Predictions of a model fitted to DFT for materials that may not exist (not calculations).

ML-r2SCAN+rVV10 gives Ba2Na3Bi5Te3O11 [C2/m] (remark: without LO-TO splitting) a top zone-centre optical mode of 668 cm^-1.